Estimates, from a fitted model

For each compound: ML-estimated elastic constant C44 [GPa]; ML-estimated volume modulus [GPa]; ML-estimated formation enthalpy [eV/atom]
KSr3O21Cl7 = 12, 26, -0.85
Cd2Ge = 26, 59, 0.01
Mn0.98Mg0.0094Ni0.0006Ca0.01CO3 [R-3c] = 44, 110, -1.86
YbCd3 = 34, 53, -0.31
zirconium tetrabromide (ZrBr4) = 5.0, 11, -1.58
Pt0.28Ag0.72 = 51, 150, -0.02
Fe2.992O3.25N0.75 = 56, 160, -1.31
Nb3Mn = 44, 200, -0.05
Al2C3Mo3Na2Si2 = 79, 130, -0.22
Nb0.45Mo0.55 [Im-3m] = 65, 220, -0.13
Eu(HO)2 = 21, 42, -2.02
K0.3Rb0.7F [Fm-3m] = 10, 29, -2.90
RbAs4F13 = 10, 13, -2.32
In0.87Pb0.13 = 7.7, 39, -0.04
PrIn5V [P4/mmm] = 37, 68, -0.29
Ca2.99Mg0.01Fe1.99Al0.01Ge3O12 = 71, 140, -2.43
Mn0.98Mg0.007Li0.003Ca0.01CO3 = 43, 110, -1.87
Fe1.8B0.2O3 = 65, 190, -1.79
Zn0.2Mn0.8O [Fm-3m] = 74, 150, -1.97
MoTaSi = 140, 240, -0.54
Tl2GeI2 = 8, 20, -0.39
Fe0.4V0.6 = 90, 200, -0.14
Al0.6In0.4As = 38, 70, -0.47
LaIn = 36, 49, -0.59
Ca3B2Ge3O12 = 55, 130, -2.71
Ge0.3Sn0.7 [Fd-3m] = 36, 53, 0.02
Au4Se = 16, 90, 0.08
Al0.64Si0.16Co6.32W0.88 = 150, 210, -0.11
Cr0.69Ga1.31O3 = 110, 210, -2.32
Gd3Hg = 26, 46, -0.35
EuCd2 = 24, 38, -0.37
Zr(TaO4)2 = 62, 150, -3.19